TiAl(101) on Mo2C(101) (ζ-Fe2N structure) / ML-r²SCAN+rVV10 (remark: this method failed a lab check) / W_sep: 4.17 J/m2